Approximate values from a learned model for materials that may not exist

According to ML-r2SCAN, Nb6NiIn in Pm-3, no. 200 has an imaginary dielectric function ε_2 (interband only) at 1.25 eV of 52.6. At the ML-r2SCAN level, AlIr2Si2 in P4/nmm, no. 129 shows an imaginary dielectric function ε_2 (interband only) at 1.25 eV of 17.5. According to ML-r2SCAN, Co2FeIn in P4/mmm, no. 123 has an imaginary dielectric function ε_2 (interband only) at 1.25 eV of 28.2. According to ML-r2SCAN, La4HfC5 in I4, no. 79 has an imaginary dielectric function ε_2 (interband only) at 1.25 eV of 16.4. According to ML-r2SCAN, Ca12YZn10In2Rh6 in P4/mmm, no. 123 has an imaginary dielectric function ε_2 (interband only) at 1.25 eV of 23.4. At the ML-r2SCAN level, Nb5Fe2Si4Ag18Sn4 in Pm, no. 6 shows an imaginary dielectric function ε_2 (interband only) at 1.25 eV of 34.6. At the ML-r2SCAN level, NiRu4Ir in Amm2, no. 38 shows an imaginary dielectric function ε_2 (interband only) at 1.25 eV of 69. At the ML-r2SCAN level, Sr2Au4Ga3Bi in P-4m2, no. 115 shows an imaginary dielectric function ε_2 (interband only) at 1.25 eV of 26.8. At the ML-r2SCAN+rVV10 level, Co3IrS8 in C2/m, no. 12 shows an imaginary dielectric function ε_2 (interband only) at 1.25 eV of 14.5. According to ML-r2SCAN, AgIr2Te4 in Fd-3m, no. 227 has an imaginary dielectric function ε_2 (interband only) at 1.25 eV of 8.4. According to ML-r2SCAN, Ca2Mg4Al15Pd3 in P4/mmm, no. 123 has an imaginary dielectric function ε_2 (interband only) at 1.25 eV of 42.2. According to ML-r2SCAN, Ca2ZnGa7 in P-4m2, no. 115 has an imaginary dielectric function ε_2 (interband only) at 1.25 eV of 20.5. At the ML-r2SCAN level, HfZnGe in I4/mmm shows an imaginary dielectric function ε_2 (interband only) at 1.25 eV of 21.1. At the ML-r2SCAN+rVV10 level, Y6Fe2Hg2Te2Se3 in Amm2, no. 38 shows an imaginary dielectric function ε_2 (interband only) at 1.25 eV of 13.8. According to ML-r2SCAN, SrNiAl4 in Cmcm, no. 63 has an imaginary dielectric function ε_2 (interband only) at 1.25 eV of 30.8. According to ML-r2SCAN, Ru3Al2Au2 in Cmmm, no. 65 has an imaginary dielectric function ε_2 (interband only) at 1.25 eV of 35.1. At the ML-r2SCAN level, Mg3Co3In4 in Im-3m shows an imaginary dielectric function ε_2 (interband only) at 1.25 eV of 32.6. According to ML-r2SCAN, AuAg2Ga in P21/m, no. 11 has an imaginary dielectric function ε_2 (interband only) at 1.25 eV of 31.5. According to ML-r2SCAN, LaRh5Sn2 in Immm has an imaginary dielectric function ε_2 (interband only) at 1.25 eV of 36.5. According to ML-r2SCAN, Mg6GaSn2Bi2Au in Cm, no. 8 has an imaginary dielectric function ε_2 (interband only) at 1.25 eV of 20.1. According to ML-r2SCAN, La3Sc3Al2Zn2 in P4/mnc, no. 128 has an imaginary dielectric function ε_2 (interband only) at 1.25 eV of 34.0. According to ML-r2SCAN, PtCu4Zn4 in I4/mmm, no. 139 has an imaginary dielectric function ε_2 (interband only) at 1.25 eV of 14.1. According to ML-r2SCAN, Tl3Pd4In in I4/mmm has an imaginary dielectric function ε_2 (interband only) at 1.25 eV of 9.1. At the ML-r2SCAN level, Sc3Pd4In in I4/mmm, no. 139 shows an imaginary dielectric function ε_2 (interband only) at 1.25 eV of 13.7. At the ML-r2SCAN level, Ta5Nb2W5 in C2/m, no. 12 shows an imaginary dielectric function ε_2 (interband only) at 1.25 eV of 21.8. According to ML-r2SCAN, LaSn2 in P63mc, no. 186 has an imaginary dielectric function ε_2 (interband only) at 1.25 eV of 33.5. At the ML-r2SCAN level, Sc4RuAgGe2 in R-3m, no. 166 shows an imaginary dielectric function ε_2 (interband only) at 1.25 eV of 22.0. According to ML-r2SCAN, Ti3V8Al in R3m, no. 160 has an imaginary dielectric function ε_2 (interband only) at 1.25 eV of 42.0. At the ML-r2SCAN level, CaIr3 in C2/m, no. 12 shows an imaginary dielectric function ε_2 (interband only) at 1.25 eV of 43.7. According to ML-r2SCAN+rVV10, bcc arsenic has an imaginary dielectric function ε_2 (interband only) at 1.25 eV of 18.7. According to ML-r2SCAN, ScHfPdPt in F-43m has an imaginary dielectric function ε_2 (interband only) at 1.25 eV of 10.8. At the ML-r2SCAN level, Mg4HfSi5 in P4/mmm shows an imaginary dielectric function ε_2 (interband only) at 1.25 eV of 24.1.